These calculated values have been blurred a little, so none is exact

{"formula": "c-In2O3", "case": "F_i–F_O", "xc": "approximate HSE", "remark": "F_i can rearrange into a lower defect", "E_b (F_O⁺¹ + F_i⁻¹ ⇌ (F_O–F_i)⁰, positive = bound) [eV]": 1.15}
{"formula": "ordered Hf0.5Zr0.5O2", "sg": "Pc, No. 7", "case": "O_i–Ta_Hf, chemically ordered alloy", "xc": "approximate HSE", "remark": "the host may rearrange around Ta_Hf–O_i(+3); the host may rearrange around O_i(+2)", "E_b (Ta_Hf⁺¹ + O_i⁺² ⇌ (Ta_Hf–O_i)⁺³, positive = bound) [eV]": -0.22}
{"formula": "zinc blende GaP", "case": "V_P–V_Ga", "xc": "approximate HSE", "remark": "v_Ga can rearrange into a lower defect; v_P can rearrange into a lower defect", "E_b (Fermi energy at the valence band edge, positive = bound) [eV]": 2.01}
{"formula": "monoclinic HfO2", "sg": "P21/c", "case": "Lu on Hf's site next to S on O's site", "xc": "approximate HSE", "remark": "the host may rearrange around Lu_Hf–S_O(+5); Lu_Hf–S_O(+5) may not be converged; the host may rearrange around S_O(+6); S_O(+6) may not be converged; a level of Lu_Hf–S_O may be missing", "E_b (Lu_Hf⁻¹ + S_O⁺⁶ ⇌ (Lu_Hf–S_O)⁺⁵, positive = bound) [eV]": 1.45}
{"formula": "diamond-cubic Ge", "sg": "Fd-3m", "case": "P on Ge's site next to a vacancy of Ge", "xc": "approximate HSE", "E_b (P_Ge⁺¹ + V_Ge⁻¹ ⇌ (P_Ge–V_Ge)⁰, positive = bound) [eV]": 1.02}
{"formula": "HfSiO4", "sg": "I41/amd, No. 141", "case": "V_Hf–F_O", "xc": "approximate HSE", "remark": "v_Hf(-4) may not be converged", "E_b (F_O⁺¹ + V_Hf⁻⁴ ⇌ (F_O–V_Hf)⁻³, positive = bound) [eV]": 3.07}
{"formula": "InGaZnO4", "sg": "P2/m", "case": "Al on Zn's site next to interstitial H, an ordered alloy", "xc": "approximate HSE", "E_b (Al_Zn⁺¹ + H_i⁺¹ ⇌ (Al_Zn–H_i)⁺², positive = bound) [eV]": -0.32}
{"formula": "wurtzite GaN", "case": "Be_Ga–As_N", "xc": "approximate HSE", "remark": "As_N–Be_Ga can rearrange into a lower defect", "E_b (As_N⁰ + Be_Ga⁻¹ ⇌ (As_N–Be_Ga)⁻¹, positive = bound) [eV]": 0.4}
{"formula": "α-quartz SiO2", "sg": "P3221", "case": "N on O's site next to interstitial Cu", "xc": "approximate HSE", "E_b (N_O⁰ + Cu_i⁺² ⇌ (N_O–Cu_i)⁺², positive = bound) [eV]": 0.97}
{"formula": "wurtzite AlN", "sg": "P63mc, No. 186", "case": "Zr_Al–Y_Al", "xc": "approximate HSE", "E_b (Y_Al⁰ + Zr_Al⁺¹ ⇌ (Y_Al–Zr_Al)⁺¹, positive = bound) [eV]": 0.26}
{"formula": "rutile SnO2", "sg": "P42/mnm, No. 136", "case": "N_O–In_Sn", "xc": "approximate HSE", "E_b (neutral pair from neutral constituents, positive = bound) [eV]": 1.12}
{"formula": "wurtzite ZnO", "case": "V_Zn–V_Zn", "xc": "approximate HSE", "remark": "v_Zn–v_Zn(-4) may not be converged", "E_b (V_Zn⁻² + V_Zn⁻² ⇌ (V_Zn–V_Zn)⁻⁴, positive = bound) [eV]": -1.35}
{"formula": "4H-SiC", "sg": "P63mc, No. 186", "case": "F_i–Si_C", "xc": "approximate HSE", "E_b (neutral pair from neutral constituents, positive = bound) [eV]": 1.99}
{"formula": "zinc-blende SiGe", "sg": "F-43m", "case": "C on Si's site next to interstitial H, an ordered alloy", "xc": "approximate HSE", "remark": "C_Si–H_i(+1) can rearrange into a lower defect; C_Si–H_i can rearrange into a lower defect; C_Si(0) can rearrange into a lower defect", "E_b (C_Si⁰ + H_i⁺¹ ⇌ (C_Si–H_i)⁺¹, positive = bound) [eV]": 1.1}
{"formula": "zinc-blende ZnSe", "sg": "F-43m", "case": "vacancy of Se next to a vacancy of Zn", "xc": "approximate HSE", "E_b (neutral pair from neutral constituents, positive = bound) [eV]": 3.5}
{"formula": "monoclinic ZrO2", "sg": "P21/c, No. 14", "case": "V_O–Ti_Zr", "xc": "approximate HSE", "E_b (Ti_Zr⁻¹ + V_O⁺¹ ⇌ (Ti_Zr–V_O)⁰, positive = bound) [eV]": 0.55}